Estimates for ideal, clean interfaces

Crystal	Method	Remark	Result
Hf(101̄1) [P6₃/mmc]/CuAu₃(100) [Pm3̄m] interface	ML-r2SCAN+rVV10	-	ideal work of separation (W_sep) 4.22 J/m^2
I-4 Ni3P(100) on Pm-3m ZrRh3(100)	ML-r2SCAN+rVV10	-	ideal work of separation (W_sep) 4.01 J/m^2
Cmc21 WP2(010) on Fm-3m Pd(110)	ML-r2SCAN+rVV10	-	ideal work of separation (W_sep) 3.38 J/m^2
ThN(100) [Fm3̄m]/Sr₃BiN(110) [Pm3̄m] interface	ML-r2SCAN+rVV10	this method failed a lab check: work of separation	ideal work of separation (W_sep) 0.63 J/m^2
MoC(101̄0) [P6̄m2]/Ca₃WO₆(001) [P2₁/c] interface	ML-r2SCAN+rVV10	this method failed a lab check: work of separation	ideal work of separation (W_sep) 1.73 J/m^2
NdCd(100) [Pm3̄m]/MgGeN₂(010) [Pna2₁] interface	ML-r2SCAN+rVV10	this method failed a lab check: work of separation	ideal work of separation (W_sep) 2.95 J/m^2
TmTl(110) [Pm3̄m]/CaNb₂O₆(100) [Pbcn] interface	ML-r2SCAN+rVV10	this method failed a lab check: work of separation	ideal work of separation (W_sep) 1.56 J/m^2
interface between RuAl(110) and TaN-terminated Ta₂N(112̄1)	ML-r2SCAN+rVV10	this method has passed no lab check, and failed one on pairs that react	separation work 4.36 J/m^2
ZrO₂(101) [P4₂/nmc]/ZrS₂(0001) [P3̄m1] interface	ML-r2SCAN+rVV10	-	ideal work of separation (W_sep) 0.47 J/m^2
interface between Zn(0001) and YPO₄(100)	ML-r2SCAN+rVV10	this method failed a lab check: a work of adhesion's change between two substrates	separation work 0.47 J/m^2
TiAlN₂(001) [P4/mmm] [rock salt (100)]/PdCu₃(110) [Pm3̄m] interface	ML-r2SCAN+rVV10	-	ideal work of separation (W_sep) 2.63 J/m^2
ZnO(112̄0) [P6₃mc]/CaNb₂O₆(100) [Pbcn] interface	ML-r2SCAN+rVV10	-	ideal work of separation (W_sep) 1.22 J/m^2